Ba3MgFe2O9 in P-3m1 by ML-r2SCAN+U -> Debye temperature 507 K